Machine-learning estimates for known or invented materials:

| Crystal | Space group | System | Theory | Remark | Result |
|---|---|---|---|---|---|
| Al0.375Ga0.625As0.625P0.375/In0.4375Al0.1875Ga0.375As heterostructure, (001) orientation, at the in-plane lattice constant of GaP | - | - | ML-HSE06+SOC | this method failed a lab check | valence band discontinuity ΔEv (positive if higher in Al0.375Ga0.625As0.625P0.375) -0.49 eV |
| a-Nb0.58Ta0.42O2.5 | - | - | ML-r2SCAN+rVV10 | a learned potential made the glass | formation energy per atom (E_form) -2.91 eV per atom |
| amorphous Si53Al23Sr18Ti6 oxide | - | - | ML-r²SCAN | a learned potential made the glass | formation energy per atom (ΔEf) -3.08 eV per atom |
| a-As17Se68Si6Te9 | - | - | an ML model of a learned potential | - | ρ_mass 4.17 g/cm^3 |
| BaSrGa2Se5 | P21/c, No. 14 | - | ML-r2SCANh | - | predicted Eg 2.86 eV |
| SrZn2Si2 | I4/mmm | - | ML-r²SCAN | - | G-modulus 47.4 GPa |
| N in the Ni matrix (T = 800 K) | - | - | ML-r²SCAN | - | Gibbs energy of GB segregation -0.81 eV |
| Ge | R-3m, No. 166 | Sn at infinite dilution | ML-r2SCAN+rVV10 | - | solution energy relative to the elemental solute 0.70 eV |
| BaCuVTe3 | Pm | - | ML-r2SCAN+rVV10 | without LO-TO splitting | highest Γ-point phonon frequency 219 cm^-1 |
| Ru2WO7 | P21/c, No. 14 | - | ML-HSE | - | predicted Eg 0.76 eV |
| Hf3Mg/amorphous ZrO2 | - | - | ML-r²SCAN | a learned potential made the glass; this method failed a lab check | EWF 3.61 eV |
| KNb2Fe4P4 | I4/mmm | - | ML-r²SCAN | - | bulk modulus B0 81 GPa |
| PdP2 | Fm-3m, No. 225 | - | ML-r²SCAN | - | G-modulus 41.9 GPa |
| RbLaTiO4 | P21/m, No. 11 | - | ML-r²SCAN | - | predicted Eg 4.69 eV |
| LuTaTiO6 | I41/amd, No. 141 | - | ML-r²SCAN | - | formation energy from the elements -3.41 eV per atom |
| elpasolite Cs2NaErCl6 | - | substitutional Zr on the Er site (ZrEr), in the growth that favours it most | ML-r2SCAN+rVV10 with HSE06 band edges | further charges may be stable | formation energy (EF = Eg/2) -0.61 eV |
| amorphous Mg52Si31Ta17 oxynitride with 6% N | - | - | an ML model of a learned potential | - | ρ_mass 4.01 g/cm^3 |
| a-Sn0.41In0.38Ge0.21O1.81 | - | - | ML-r2SCAN+rVV10 | a learned potential made the glass | mass density ρm 6.28 g/cm^3 |
| interface between ReO3 and 6H-SiC(000-1) | - | - | ML-r2SCAN with HSE06 band edges | this method failed a lab check | φBn 1.89 eV |
| BiMgCdInO6 | R3, No. 146 | - | ML-HSE | - | predicted Eg 2.14 eV |
| (11-22) Zr2YN surface | P63/mmc, No. 194 | - | ML-r²SCAN | - | r²SCAN adsorption energy of F -3.47 eV |
| GeS(001)/SrAl4O7(100) stack | - | - | ML-r2SCAN+rVV10 with HSE06 band edges | - | valence band discontinuity ΔEv (positive if higher in GeS) 2.63 eV |
| AcGaN | R-3m, No. 166 | - | ML-r2SCAN, from the Fermi surface | - | average unscreened plasma frequency 1.23 eV |
| interface between Re3B and Si(110), with N segregated at the interface | - | - | ML-r²SCAN | - | γ_int 0.88 J m⁻² |
| Ba6Sr2P4OF2 | Pmma, No. 51 | - | ML-r2SCAN+rVV10 | - | predicted Eg 1.02 eV |
| CdTe | R3m | (11-20) surface | ML-RPBE | - | ΔE_C (RPBE) 4.80 eV |
| KTl4Al5Pb5O20 | P-4, No. 81 | - | ML-HSE | without LO-TO splitting | highest Γ-point phonon frequency 877 cm^-1 |
| Ba2Al2Ge2O9 | P-1, No. 2 | - | ML-r²SCAN | - | average linear thermal expansion coefficient at 300 K 7.0 ppm/°C |
| Ba3InS4Cl | Pnma | at 300 K | ML-r2SCAN+rVV10 | - | κL (isotopically pure) 0.76 W m-1 K-1 |
| Sr(111) on Al2O3(100) (β-gallia structure) | - | - | ML-r2SCAN+rVV10 with HSE06 band edges | - | φBn 1.06 eV |
| Ac3Mg3AsI12 | Pm, No. 6 | - | ML-r2SCAN+rVV10 | - | formation energy from the elements -1.52 eV per atom |
| (1 3 0) Mo3O2 surface | Immm, No. 71 | - | ML-r2SCAN+rVV10 | - | γ_surf 2.12 J m⁻² |